# Neural-network predictions for materials that may not exist (not simulated directly)

NiTh4S3 (space group #47) / ML-r²SCAN+D4 / shear modulus G 44.3 GPa
HoTm4Mn4In3 (space group #62) / ML-r2SCAN / shear modulus G 40.1 GPa